Estimated by a model fitted to DFT

Sr_La–Re_La in rhombohedral LaAlO3 in No. 167 was studied in ML-estimated HSE, where its pairing energy (Re_La^{2+} + Sr_La^{1-} -> (Re_La–Sr_La)^{1+}, positive = bound) equals 0.35 eV.

Within ML-HSE, Ca on Si's site next to F on O's site in ZrSiO4 in I41/amd is found to have a pairing energy (neutral defects, positive = bound) of 5.57 eV.

N_i–P_Si in quartz (SiO2) in No. 154 was studied in ML-predicted HSE, where its pairing energy (neutral defects, positive = bound) equals 4.55 eV.

Ti_B–Mg_B in cubic BAs in No. 216 was studied in surrogate HSE, where its pairing energy (Mg_B^{1-} + Ti_B^{0} -> (Mg_B–Ti_B)^{1-}, positive = bound) equals 0.03 eV.

Within ML-predicted HSE, S_N–Fe_Al in AlN is found to have a pairing energy (Fe_Al^{0} + S_N^{1+} -> (Fe_Al–S_N)^{1+}, positive = bound) of 0.25 eV.

Y_Ga–N_As in GaAs was studied in ML-estimated HSE, where its pairing energy (neutral defects, positive = bound) equals 0.69 eV.

P on Si's site next to Pd on Ge's site in zinc-blende SiGe in F-43m (an ordered alloy) was studied in ML-estimated HSE, where its pairing energy (P_Si^{1+} + Pd_Ge^{0} -> (P_Si–Pd_Ge)^{1+}, positive = bound) equals 0.43 eV.

Hf_i–Zr_Hf in monoclinic HfO2 was studied in estimated HSE, where its pairing energy (Zr_Hf^{0} + Hf_i^{2+} -> (Zr_Hf–Hf_i)^{2+}, positive = bound) equals 0.24 eV.

Si_Zr–Mg_Zr in HfZrO4 in No. 7 (atomically ordered alloy) was studied in ML-estimated HSE, where its pairing energy (Mg_Zr^{2-} + Si_Zr^{2-} -> (Mg_Zr–Si_Zr)^{4-}, positive = bound) equals -0.13 eV.

Ni_i–Li_Al in corundum (Al2O3) was studied in ML-HSE, where its pairing energy (EF = Ev + Eg/2, positive = bound) equals 1.53 eV.

Within ML-HSE, N_i–C_i in tetragonal rutile SnO2 is found to have a pairing energy (C_i^{4+} + N_i^{1+} -> (C_i–N_i)^{5+}, positive = bound) of -0.58 eV.

Within ML-predicted HSE, Vac_P–Ca_Ga in GaP is found to have a pairing energy (Ca_Ga^{1-} + Vac_P^{0} -> (Ca_Ga–Vac_P)^{1-}, positive = bound) of 1.17 eV.

Within surrogate HSE, Cr_i–O_Si in 4H-SiC is found to have a pairing energy (O_Si^{1+} + Cr_i^{1+} -> (O_Si–Cr_i)^{2+}, positive = bound) of 1.63 eV.

Cd_Y–Be_Y in cubic Y2O3 was studied in estimated HSE, where its pairing energy (Be_Y^{1-} + Cd_Y^{1-} -> (Be_Y–Cd_Y)^{2-}, positive = bound) equals 0.07 eV.

Within surrogate HSE, Li_i–Fe_Si in beta-Si3N4 in No. 176 is found to have a pairing energy (Fe_Si^{1-} + Li_i^{1+} -> (Fe_Si–Li_i)^{0}, positive = bound) of 0.95 eV.

Within ML-HSE, N on Si's site next to interstitial K in diamond cubic Si in Fd-3m is found to have a pairing energy (N_Si^{1-} + K_i^{1+} -> (N_Si–K_i)^{0}, positive = bound) of 1.21 eV.

Within estimated HSE, N_i–Vac_Ga in GaN is found to have a pairing energy (Vac_Ga^{0} + N_i^{1+} -> (Vac_Ga–N_i)^{1+}, positive = bound) of 3.89 eV.

Within ML-estimated HSE, Sb on B's site next to Zn on B's site in BN in F-43m is found to have a pairing energy (neutral defects, positive = bound) of 3.9 eV.

Within estimated HSE, Cu_i–O_F in CaF2 in No. 225 is found to have a pairing energy (O_F^{1+} + Cu_i^{2+} -> (O_F–Cu_i)^{3+}, positive = bound) of -0.54 eV.

Within ML-estimated HSE, F_i–Sn_Zn in ZnO is found to have a pairing energy (EF = Ev + Eg/2, positive = bound) of 1.2 eV.

Na_Ge–Na_Ge in rutile GeO2 in No. 136 was studied in ML-predicted HSE, where its pairing energy (EF = Ev + Eg/2, positive = bound) equals 0.44 eV.

F_i–Cr_i in 2H-MoS2 in No. 194 was studied in ML-HSE, where its pairing energy (neutral defects, positive = bound) equals 1.91 eV.

F_O–Ca_Ti in anatase TiO2 was studied in estimated HSE, where its pairing energy (n-type limit, EF = Ec, positive = bound) equals 0.39 eV.

Vac_Sc–Ta_Sc in cubic Sc2O3 was studied in estimated HSE, where its pairing energy (Ta_Sc^{2+} + Vac_Sc^{0} -> (Ta_Sc–Vac_Sc)^{2+}, positive = bound) equals 0.58 eV.

Vac_Zr–Te_O in monoclinic ZrO2 in No. 14 was studied in estimated HSE, where its pairing energy (Te_O^{2+} + Vac_Zr^{0} -> (Te_O–Vac_Zr)^{2+}, positive = bound) equals 6.44 eV.

Ni_i–S_O in hexagonal La2O3 in No. 164 was studied in ML-HSE, where its pairing energy (S_O^{0} + Ni_i^{0} -> (S_O–Ni_i)^{0}, positive = bound) equals 0.56 eV.

Within estimated HSE, Co_i–Hf_Ga in β-Ga2O3 is found to have a pairing energy (Hf_Ga^{1+} + Co_i^{1+} -> (Hf_Ga–Co_i)^{2+}, positive = bound) of -0.49 eV.

Within estimated HSE, Mg on Al's site next to W on Al's site in zinc-blende AlAs in F-43m is found to have a pairing energy (Mg_Al^{1-} + W_Al^{2+} -> (Mg_Al–W_Al)^{1+}, positive = bound) of 0.68 eV.

Hf on Cd's site next to Sr on Cd's site in zinc-blende CdTe in F-43m was studied in surrogate HSE, where its pairing energy (Hf_Cd^{0} + Sr_Cd^{0} -> (Hf_Cd–Sr_Cd)^{0}, positive = bound) equals 0.07 eV.

Within ML-HSE, Zr_In–Li_In in InP is found to have a pairing energy (Li_In^{2-} + Zr_In^{1+} -> (Li_In–Zr_In)^{1-}, positive = bound) of 0.63 eV.

Within ML-HSE, O_i–B_C in C in No. 227 is found to have a pairing energy (B_C^{1-} + O_i^{0} -> (B_C–O_i)^{1-}, positive = bound) of 0.28 eV.

As_Sn–Ag_Sn in romarchite (SnO) was studied in ML-predicted HSE, where its pairing energy (n-type limit, EF = Ec, positive = bound) equals 0.18 eV.